# Approximate values from a learned model for possibly hypothetical materials

formula, space group, theory, hole effective mass [m0]
NiScInO4, Imma, ML-r2SCAN+U, 2.10